{"formula": "SrTi0.25Ge0.75O3/BiGaO3 on a (001) Ba0.5Pb0.5TiO3 substrate", "xc": "an ML model of a dielectric-dependent hybrid + spin-orbit coupling", "remark": "this method failed a lab check", "valence band lineup (SrTi0.25Ge0.75O3 measured from BiGaO3) [eV]": -0.79}
{"formula": "BaHf0.75Ti0.25O3/LaAl0.75In0.25O3 on a (001) KTaO3 substrate", "xc": "an ML model of a dielectric-dependent hybrid + spin-orbit coupling", "remark": "this method failed a lab check", "valence band lineup (BaHf0.75Ti0.25O3 measured from LaAl0.75In0.25O3) [eV]": -0.16}
{"formula": "β-AlGaO3/β-Al0.75Ga1.25O3 on β-Al0.25Ga1.75O3(−201)", "xc": "an ML model of a dielectric-dependent hybrid + spin-orbit coupling", "remark": "this method failed a lab check", "valence band lineup (β-AlGaO3 measured from β-Al0.75Ga1.25O3) [eV]": -0.07}
{"formula": "Na0.5Ag0.5Ta0.5Nb0.5O3/NaTa0.75Nb0.25O3 on a (001) LaAlO3 substrate", "xc": "an ML model of a dielectric-dependent hybrid + spin-orbit coupling", "remark": "this method failed a lab check", "valence band lineup (Na0.5Ag0.5Ta0.5Nb0.5O3 measured from NaTa0.75Nb0.25O3) [eV]": 1.12}
{"formula": "KTa0.25Sb0.75O3/KTaO3 on PbTiO3(001)", "xc": "an ML model of a dielectric-dependent hybrid + spin-orbit coupling", "remark": "this method failed a lab check", "valence band lineup (KTa0.25Sb0.75O3 measured from KTaO3) [eV]": -0.34}
{"formula": "YInO3/Sr0.5Pb0.5HfO3 on a (001) KNbO3 substrate", "xc": "an ML model of a dielectric-dependent hybrid + spin-orbit coupling", "remark": "this method failed a lab check", "valence band lineup (YInO3 measured from Sr0.5Pb0.5HfO3) [eV]": -0.51}
{"formula": "KTaO3/Sr0.5Pb0.5HfO3 on a (001) LaGaO3 substrate", "xc": "an ML model of a dielectric-dependent hybrid + spin-orbit coupling", "remark": "this method failed a lab check", "valence band lineup (KTaO3 measured from Sr0.5Pb0.5HfO3) [eV]": -1.23}
{"formula": "β-Al0.5In0.25Ga1.25O3/β-(Al0.375Ga0.625)2O3 on a (−201) β-Al0.75Ga1.25O3 substrate", "xc": "an ML model of a dielectric-dependent hybrid + spin-orbit coupling", "remark": "this method failed a lab check", "valence band lineup (β-Al0.5In0.25Ga1.25O3 measured from β-Al0.75Ga1.25O3) [eV]": 0.33}
{"formula": "SrSnO3/KTaO3 on a (001) Ba0.5Ca0.5HfO3 substrate", "xc": "an ML model of a dielectric-dependent hybrid + spin-orbit coupling", "remark": "this method failed a lab check", "valence band lineup (SrSnO3 measured from KTaO3) [eV]": -0.55}
{"formula": "SrTiO3/Ba0.5Sr0.5TiO3 on a (001) SrTiO3 substrate", "xc": "an ML model of a dielectric-dependent hybrid + spin-orbit coupling", "remark": "this method failed a lab check", "valence band lineup (SrTiO3 measured from Ba0.5Sr0.5TiO3) [eV]": -0.03}
{"formula": "β-(In0.125Ga0.875)2O3/β-Al0.75In0.5Ga0.75O3 on a (−201) β-Al1.5In0.5O3 substrate", "xc": "an ML model of a dielectric-dependent hybrid + spin-orbit coupling", "remark": "this method failed a lab check", "valence band lineup (β-In0.25Ga1.75O3 measured from β-Al0.75In0.5Ga0.75O3) [eV]": -0.16}
{"formula": "LaAl0.75Sc0.25O3/CaHfO3 on a (001) SrZrO3 substrate", "xc": "an ML model of a dielectric-dependent hybrid + spin-orbit coupling", "remark": "this method failed a lab check", "valence band lineup (LaAl0.75Sc0.25O3 measured from CaHfO3) [eV]": 0.52}
{"formula": "β-AlScO3/β-(Al0.75In0.25)2O3 on a (010) β-Ga2O3 substrate", "xc": "an ML model of a dielectric-dependent hybrid + spin-orbit coupling", "remark": "this method failed a lab check", "valence band lineup (β-AlScO3 measured from β-Al1.5In0.5O3) [eV]": 0.31}
{"formula": "SrSn0.25Ti0.75O3/KTaO3 on a (001) KTaO3 substrate", "xc": "an ML model of a dielectric-dependent hybrid + spin-orbit coupling", "remark": "this method failed a lab check", "valence band lineup (SrSn0.25Ti0.75O3 measured from KTaO3) [eV]": 0.17}
{"formula": "YInO3/AgTaO3 on Ca0.5Pb0.5Zr0.5Ge0.5O3(001)", "xc": "an ML model of a dielectric-dependent hybrid + spin-orbit coupling", "remark": "this method failed a lab check", "valence band lineup (YInO3 measured from AgTaO3) [eV]": -0.44}
{"formula": "β-AlGaO3/β-Ga2O3 on a (001) β-Al1.25In0.25Ga0.5O3 substrate", "xc": "an ML model of a dielectric-dependent hybrid + spin-orbit coupling", "remark": "this method failed a lab check", "valence band lineup (β-AlGaO3 measured from β-Ga2O3) [eV]": -0.10}